Estimated by a model fitted to DFT

surrogate r²SCAN+rVV10 run on Fm-3m AcH2(110) on R-3m Ti8C5(0001) finished: work of separation = 1.76 J/m²
surrogate r²SCAN+rVV10 run on body-centered cubic Nb(100)/hexagonal MoTe2(0001) (remark: this method failed a lab check: work of separation) finished: work of separation = 1.49 J/m²
surrogate r²SCAN+rVV10 run on NaCl-type TbAs(100)/cubic TiC(100) finished: work of separation = 1.18 J/m²
surrogate r²SCAN+rVV10 run on tetragonal ScVO4(100)/cubic SnTe(110) finished: work of separation = 0.53 J/m²
surrogate r²SCAN+rVV10 run on hexagonal GaN(11-20)/cubic Cu3VS4(110) finished: work of separation = 0.92 J/m²
surrogate r²SCAN+rVV10 run on P63/mmc NbSe2(0001) on P6322 BaAl2O4(0001) (remark: this method failed a lab check: work of separation) finished: work of separation = 0.47 J/m²
surrogate r²SCAN+rVV10 run on Fm-3m Co2MnAl(111) on F-43m GaAs(111)B (remark: this method failed a lab check: work of separation) finished: work of separation = 3.05 J/m²
surrogate r²SCAN+rVV10 run on Cmcm CaAg(001) on Pm-3m AuZn(111) finished: work of separation = 2.26 J/m²
surrogate r²SCAN+rVV10 run on hexagonal TaSi2(0001)/CrSi2-type TaGe2(0001) finished: work of separation = 4.66 J/m²
surrogate r²SCAN+rVV10 run on Cmc21 BaMgF4(010) on Pbcn CaB2O4(001) finished: work of separation = 0.52 J/m²
surrogate r²SCAN+rVV10 run on tetragonal TiAlN2(001) [rock salt (100)]/B1 LaBi(100) finished: work of separation = 1.09 J/m²
surrogate r²SCAN+rVV10 run on D019 Ti3Al(0001)/hexagonal Nb2GaC(0001) finished: work of separation = 4.75 J/m²
surrogate r²SCAN+rVV10 run on P42/mnm RuO2(100) on Fddd Sc2Se3(001) (remark: this method failed a lab check: work of separation) finished: work of separation = 0.94 J/m²
surrogate r²SCAN+rVV10 run on F-43m BeS(100) on Pmc21 AlInN2(010) [wurtzite (10-10)] finished: work of separation = 2.1 J/m²
surrogate r²SCAN+rVV10 run on Zn(0001) on La2SiO5(−101) (X1 oxyorthosilicate structure) (remark: this method failed a lab check: a work of adhesion's change between two substrates) finished: work of separation = 0.69 J/m²
surrogate r²SCAN+rVV10 run on Fm-3m Co2FeSi(110) on C2/m Y2Si2O7(110) (remark: this method failed a lab check: work of separation) finished: work of separation = 1.18 J/m²
surrogate r²SCAN+rVV10 run on cubic ZrMo2(111)/hexagonal NbB2(0001) finished: work of separation = 6.78 J/m²
surrogate r²SCAN+rVV10 run on orthorhombic Ru4Si3(001)/D0a Cu3Al(021) finished: work of separation = 3.95 J/m²
surrogate r²SCAN+rVV10 run on hexagonal Mg(0001)/hexagonal YSi2(11-20) finished: work of separation = 1.24 J/m²
surrogate r²SCAN+rVV10 run on tetragonal TiH2(101)/rhombohedral Sb(0001) finished: work of separation = 0.8 J/m²
surrogate r²SCAN+rVV10 run on orthorhombic Sr2SnS4(100)/1:2 ordered perovskite Ba3MgNb2O9(11-20) finished: work of separation = 1.05 J/m²
surrogate r²SCAN+rVV10 run on monoclinic Hf2Te(001)/body-centered cubic Mo(111) finished: work of separation = 2.28 J/m²
surrogate r²SCAN+rVV10 run on face-centered cubic Pd(100)/orthorhombic Ni2Si(001) finished: work of separation = 4.3 J/m²
surrogate r²SCAN+rVV10 run on monoclinic Pt5Se4(001)/skutterudite CoSb3(110) (remark: this method failed a lab check: work of separation) finished: work of separation = 1.49 J/m²
surrogate r²SCAN+rVV10 run on rhombohedral RbPrSe2(10-14)/orthorhombic Ca3SiO(100) finished: work of separation = 0.67 J/m²
surrogate r²SCAN+rVV10 run on trigonal MgAl2C2(0001)/cubic K2SnCl6(100) finished: work of separation = 0.28 J/m²
surrogate r²SCAN+rVV10 run on I4/mmm BaO2(110) on P63/mmc Na3As(0001) finished: work of separation = 0.65 J/m²
surrogate r²SCAN+rVV10 run on B1 MgO(100)/emplectite BiCuS2(001) finished: work of separation = 0.45 J/m²
surrogate r²SCAN+rVV10 run on Fm-3m Co2MnGe(111) on Pm-3m Ni3Ge(100) finished: work of separation = 4.85 J/m²
surrogate r²SCAN+rVV10 run on M-LiTa3O8(110)/orthorhombic Ca2Ge(001) finished: work of separation = 1.52 J/m²
surrogate r²SCAN+rVV10 run on tetragonal CdSnAs2(101)/rhombohedral CuInO2(01-12) finished: work of separation = 0.67 J/m²
surrogate r²SCAN+rVV10 run on orthorhombic Cu2GeTe3(101)/tetragonal Co2B(110) finished: work of separation = 3.03 J/m²